monoclinic Al3FeLa8O18 in P2_1/c, V_La defect, optimal growth conditions for forming the defect
functional: ML-r²SCAN with HSE06 band edges
remark: further charges may be stable
formation energy (EF = Eg/2): 2.1 eV

rhombohedral AlAsSeZn in R3m, Ge_Al defect
functional: an ML model of the study of a defect (r²SCAN, against HSE06's band edges)
remark: further charges may be stable
defect formation energy at mid-gap under the most favorable growth conditions: 0.7 eV